Neural-network predictions for real and hypothetical materials:

Task: estimate the ML-r²SCAN result for orthorhombic NiPtMg(101) surface (Imma, #74).
Answer: vacuum work function 3.56 eV

Q: What does ML-r2SCAN+rVV10 give for orthorhombic Bi4TlNa(111) surface (Cmcm, #63)?
A: The vacuum work function is 3.76 eV.

Q: What does ML-GGA-PBEsol give for monoclinic Mo21ReCoAlSc18(011) surface (P2/c, #13)?
A: The vacuum work function is 3.37 eV.

Task: estimate the ML-r2SCAN+rVV10 result for orthorhombic SnSc2(013) surface (Pnma, #62).
Answer: vacuum work function 3.81 eV